At the ML-r²SCAN+rVV10 level, a-In0.64Ga0.19Zn0.12Hf0.05O1.465 (remark: a learned potential made the glass) shows a density ρ of 6.7 g/cm^3.

According to ML-r2SCAN, scandium dissolved at low concentration in Mn (space group P4132) has a solution energy relative to the elemental solute of 0.1 eV.

According to ML-HSE06, a-Ge0.51Sb0.08Te0.13Se0.28 (remark: a learned potential made the glass) has a predicted E_g (without band tails) of 1.5 eV.

According to ML-RPBE, the (102) surface of CuGa2Se4 (space group I-42m) has a DFT-RPBE adsorption energy E_ads of O of 1.8 eV.

According to ML-r²SCAN+rVV10, NaLuI4 (11-1) (space group P2/c) has an ionization energy of 6.6 eV.

At the ML-r2SCAN level, MgGa2TiO6 (space group P63mc) shows a shear modulus μ of 85 GPa.

At the ML-r2SCAN level, YMg7Cu5 (space group Imm2) shows a bulk modulus of 67 GPa.

At the ML-r2SCAN level, Ra24NiMo7O48 (space group P1) shows a shear modulus μ of 32 GPa.

At the ML-r2SCAN level, SiO(SO3) (space group P21/c) shows an ε_∞ (r2SCAN) of 2.5.

At the ML model of a dielectric-dependent hybrid+SOC level, the CaGe0.5Zr0.5O3–YScO3 heterointerface, strained to BaSnO3 (001) (remark: this method failed a lab check) shows a valence band offset ΔE_v (positive if lower in YScO3) of -0.5 eV.

According to ML-r2SCAN, ordered CdSe0.5S0.5 (11-20) (space group R3m) has an ionization energy of 6.1 eV.

According to an ML model of a dielectric-dependent hybrid+SOC, NaTa0.25Sb0.75O3/NaNbO3 on K0.5Ag0.5NbO3(001) (remark: this method failed a lab check) has a valence band offset ΔE_v (positive if lower in NaNbO3) of -0.5 eV.

At the ML-r²SCAN+rVV10 level, NaLi3TeAs4Se4S3 (space group P-1) shows a hole effective mass m_p* of 0.9 m_e.

According to ML-r2SCAN, Li26AlNb7O32 (space group P1) has a bulk modulus of 99 GPa.

According to ML-r²SCAN with HSE06 band edges, interstitial Sr in SrCa2Mo3C6 (space group Pc) (growth conditions giving the lowest defect formation energy) (remark: further charges may be stable) has a formation energy with the Fermi level at midgap of 3.5 eV.

At the ML-PBEsol+U level, La4Al2Cu4Sn2O15 (space group P1) shows a static dielectric constant ε_0 of 19.

According to ML-r2SCAN, Y3SbO6 (space group R-3) has an ε_∞ (r2SCAN) of 4.5.

According to ML-DD-RSH-CAM, Mg on Ca's site in CaMgTe2 (space group Pmmn) (remark: further charges may be stable) has a (0/+1) donor level above the valence band of 0.0 eV.

At the ML-HSE06 level, Li33Ti3Al2Bi16Sb (21-1) (space group P-1) (from the bulk band edges) shows an ionization energy of 3.8 eV.

At the ML-r2SCAN level, InAuPtSi2 (space group I-4m2) shows a formation energy per atom of -0.2 eV per atom.

At the ML-r2SCAN level, Li2CoN (space group P-3m1) shows a bulk modulus of 72 GPa.

At the ML-r²SCANh level, SrLaMgTaO6 (space group Pc) shows a high-frequency dielectric constant of 4.0.

According to ML-HSE06, CsInWO4Br2 (space group C2/m) has a predicted energy band gap of 4.4 eV.

According to ML-r2SCAN, W/Sc site exchange in ScTi2W (space group Fm-3m) (charge: 0) has a close anti-site pair energy of 0.7 eV.

According to ML-r²SCAN+rVV10, the Cd(10-10)/1L-PtSe2 junction has a work per unit area to rigidly separate the interface of 0.5 J/m2.

At the ML-HSE06 level, Ca4ZrMn3O12 (space group P-1) shows a formation energy per atom of -2.6 eV per atom.

At the ML-r2SCAN level, Pt2Ru2InSb (space group I-42d) shows a bulk modulus of 193 GPa.

At the ML-r²SCAN+rVV10 with HSE06 band edges level, a Cs2Se3(010) [Cmc21]/BAs(110) [F-43m] junction shows a valence band offset ΔE_v (positive if lower in BAs) of 0.1 eV.

At the ML-r2SCAN level, Zr2CoGe (space group P21/m) shows a predicted energy band gap of 0.0 eV.

At the ML-r2SCAN level, Li3Y2BSe3S3 (space group P-1) shows a hole effective mass m_p* of 1.0 m_e.

According to ML-r²SCAN+rVV10, the (001) surface of Ba2In2P4S6O3 (space group Pnma) has a specific surface energy of 0.3 J/m2.

At the ML-r2SCAN level, HgZn(SbO4)(OH) (space group Pnma) shows a shear modulus μ of 36 GPa.